Within ML-r2SCAN+rVV10, a NiAs-type RhTe(10-10)/rhombohedral ZnTiO3(0001) stack (remark: this method failed a lab check) is found to have an ideal work of separation of 0.49 J/m².
O in Au at 600 K was studied in ML-r2SCAN, where its grain boundary segregation free energy equals -0.37 eV.
Within ML-HSE06, on the structure from B3LYP, SnPb3O8 in P-31c is found to have an optical dielectric constant ε_∞ calculated with HSE06 of 5.18.
pseudo-orthorhombic CAS2 was studied in ML-r2SCAN, where its effective mass of electrons equals 0.50 m_e.
Within ML-r2SCAN+rVV10, SnSiO2F4 in Cmme (at T = 300 K) is found to have a lattice thermal conductivity without isotope scattering of 4.7 W/m·K.
Within ML-HSE06, a vanadium substitutional on Cd in ordered CdSe0.25Te0.75 in R3m (remark: further charges may be stable) is found to have a (+/0) donor level above the valence band of 0.69 eV.
C2/m In2Ge2O7(110) on Pnma MoO3(100), fit 2 was studied in ML-r2SCAN+rVV10 with HSE06 band edges, where its ΔE_v (In2Ge2O7 relative to MoO3) equals 1.22 eV.
Y4ScAsS2 in P2/m was studied in ML-r2SCAN, where its unscreened plasma frequency equals 2.47 eV.
The (102) surface of Y2Pd3 in P4/nmm was studied in ML-PBEsol, where its surface energy per unit area equals 1.29 J/m².
Within an ML model of the study of a defect (r2SCAN+rVV10, against HSE06's band edges), the S_i defect in RbHfAsS in R3m (remark: further charges may be stable) is found to have a defect formation energy at mid-gap under the most favorable growth conditions of 2.03 eV.
Within ML-r2SCAN+rVV10, amorphous Al69Si17Sr14 oxide (remark: a learned potential made the glass) is found to have an energy of formation ΔE_f of -3.21 eV per atom.
NaPbB5O9 in P21/c was studied in ML-r2SCAN (remark: without LO-TO splitting), where its highest-frequency Γ mode without LO–TO splitting equals 1485 cm^-1.
Within an ML model of a dielectric-dependent hybrid + SOC, the junction between KxNa1−xSbO3 (x = 0.5) and YAlxLu1−xO3 (x = 0.5), (001) orientation, at the in-plane lattice constant of Sr0.5Pb0.5SnO3 (remark: this method failed a lab check) is found to have a ΔE_c (YAl0.5Lu0.5O3 relative to K0.5Na0.5SbO3) of 3.95 eV.
Within ML-r2SCAN, the HfPd/HfO2 interface (remark: a learned potential made the glass; this method failed a lab check) is found to have an effective work function (EWF) of 3.59 eV.
Within ML-r2SCAN, a-In29.9Sn5.4Ge3.1O61.7 (remark: a learned potential made the glass) is found to have a static relative permittivity of 15.5.
Within ML-r2SCAN+rVV10 with HSE06 band edges, orthorhombic Sc2S3(001) on a monoclinic Ca3V2O8(100) substrate, coincidence cell 2 is found to have a ΔE_v (Sc2S3 relative to Ca3V2O8) of 2.57 eV.
Within ML-r2SCAN+rVV10 with HSE06 band edges, I4/mmm Ba2HfS4(110) on Pm-3m BaSnO3(100), fit 2 is found to have a ΔE_v (Ba2HfS4 relative to BaSnO3) of 1.82 eV.
Within ML-r2SCAN+rVV10, Cu2HgSiTe4 in I-42m (remark: without LO-TO splitting) is found to have a highest-frequency Γ mode without LO–TO splitting of 355 cm^-1.
Within ML-r2SCAN+rVV10 with HSE06 band edges, Pm-3m TiTc(100) on P-3m1 AgScSe2(10-10) (remark: this method failed a lab check) is found to have an n-type Schottky barrier of 0.56 eV.
CsLa5Al2Sn2Te4S2 in C2/m was studied in ML-r2SCAN, where its modulus of elasticity in shear equals 21.6 GPa.
The (010) surface of NaPtAl2 in Pnma was studied in ML-r2SCAN+rVV10, where its surface energy per unit area equals 1.08 J/m².
Within ML-r2SCAN+rVV10, Sb(0001)/NaTaO3(120) (orthorhombic perovskite structure) (remark: this method failed a lab check) is found to have an ideal work of separation of 0.21 J/m².
Within ML-r2SCAN+U, Tl2Pd3MoO12 in C2/m is found to have a m_h* of 2.77 m_e.
Within ML-HSE06, tantalum monosulfide (TaS) in P-6m2 is found to have an estimated energy gap of 0.00 eV.
Within ML-r2SCAN+rVV10, a cubic NaCl(100)/cubic BaF2(110) stack (remark: this method failed a lab check) is found to have an ideal work of separation of 0.37 J/m².
The (10-10) surface of Ba4Au3Ge5 in P-6m2 was studied in ML-r2SCAN, where its vacuum work function equals 2.85 eV.
Tl2WS2O3 in Cm was studied in ML-r2SCAN+U, where its K_0 equals 20.2 GPa.
The Co_Zn defect in ZnSiAsP in Cc was studied in ML-r2SCAN with HSE06 band edges (remark: further charges may be stable), where its (0/-) acceptor level above the valence band equals 1.25 eV.
loellingite FeAs2(010) on a tetragonal AlInP2(100) [zincblende (110)] substrate was studied in ML-r2SCAN+rVV10 with HSE06 band edges, where its ΔE_v (FeAs2 relative to AlInP2) equals 0.04 eV.
Within ML-r2SCAN+rVV10, Mg3Pa3V3SO17 in C2/c is found to have a formation energy of -3.14 eV per atom.
the PdTi/ZrO2 interface was studied in ML-r2SCAN (remark: a learned potential made the glass), where its rigid work of separation equals 3.31 J/m².
Within ML-r2SCAN, the (110) surface of lithium tetrafluoronickelate(II) (Li2NiF4) in Imma is found to have a surface energy per unit area of 0.61 J/m².